Approximate values from a learned model (not calculations):

| Formula | Space group | System | Theory | Change in total supercell magnetisation on introducing a vacancy [μB] |
|---|---|---|---|---|
| CaSrPbTiO6 | F-43m | neutral O vacancy | ML-r2SCAN+rVV10 | -0.002 |